Machine-learning estimates (not first-principles results)

Formula & Space group & Functional & Result \\
\hline
Cu(001) on a ZnTiO$_3$(0001) (ilmenite type) substrate & - & ML-r2SCAN+rVV10 with HSE06 band edges & electron barrier 1.83 eV \\
Sr9Mg7In8Pd3 & P4/mmm & ML-DFT (r2SCAN) & shear modulus 20.4 GPa \\